Surrogate-model predictions

Q: What does ML-r2SCAN+rVV10 give for a ScPd3(111) [Pm-3m]/Tl2PtCl6(100) [Fm-3m] junction (remark: this method failed a lab check: work of separation)?
A: The work of separation (WoS) is 0.9 J/m2.

Q: What does ML-r2SCAN+rVV10 give for a MnPt(101) [P4/mmm]/ScB2(0001) [P6/mmm] junction?
A: The work of separation (WoS) is 4.6 J/m2.

Task: estimate the ML-r2SCAN+rVV10 result for a LaPd3(110) [Pm-3m]/BaAg5(0001) [P6/mmm] junction.
Answer: work of separation (WoS) 2.5 J/m2

Q: What does ML-r2SCAN+rVV10 give for a Ni2Ge(100) [Pnma]/YGa2(10-11) [P6/mmm] junction?
A: The work of separation (WoS) is 2.6 J/m2.

Task: estimate the ML-r2SCAN+rVV10 result for a ScVO4(101) [I4_1/amd]/RbLaSe2(10-14) [R-3m] junction.
Answer: work of separation (WoS) 0.7 J/m2

Q: What does ML-r2SCAN+rVV10 give for I4/mcm TlInSe2(100) on Fd-3m C(100)?
A: The work of separation (WoS) is 1.1 J/m2.

Q: What does ML-r2SCAN+rVV10 give for a CuPd(110)/TaSi2(10−11) stack (remark: this method has passed no lab check, and failed one on pairs that react)?
A: The interfacial cleavage energy is 3.9 J/m2.

Task: estimate the ML-r2SCAN+rVV10 result for a PtIn2(111) [Fm-3m]/KTaO3(110) [Pm-3m] junction (remark: this method failed a lab check: work of separation).
Answer: work of separation (WoS) 0.9 J/m2

Q: What does ML-r2SCAN+rVV10 give for a VB2(10-11) [P6/mmm]/TaN(100) [Fm-3m] junction?
A: The work of separation (WoS) is 3 J/m2.

Task: estimate the ML-r2SCAN+rVV10 result for a La2BiO2(103) [I4/mmm]/ZrN(100) [Fm-3m] junction.
Answer: work of separation (WoS) 1.5 J/m2

Task: estimate the ML-r2SCAN+rVV10 result for a MgB2(10-11) [P6/mmm]/PtSn2(111) [Fm-3m] junction.
Answer: work of separation (WoS) 1.3 J/m2

Q: What does ML-r2SCAN+rVV10 give for a V3B2(110) [P4/mbm]/LaMg2(111) [Fd-3m] junction?
A: The work of separation (WoS) is 3.2 J/m2.

Task: estimate the ML-r2SCAN+rVV10 result for a Ti2InN(0001) [P6_3/mmc]/WP2(021) [Cmc2_1] junction.
Answer: work of separation (WoS) 3.9 J/m2

Q: What does ML-r2SCAN+rVV10 give for Pm-3m ZrRu(100) on Im-3m W(111)?
A: The work of separation (WoS) is 5.5 J/m2.

Q: What does ML-r2SCAN+rVV10 give for a MgPd(100) [Pm-3m]/PrMg(100) [Pm-3m] junction?
A: The work of separation (WoS) is 2.9 J/m2.

Q: What does ML-r2SCAN+rVV10 give for a TiO(20-1) [C2/m]/Bi2Te3(0001) [R-3m] junction (remark: this method failed a lab check: work of separation)?
A: The work of separation (WoS) is 1.3 J/m2.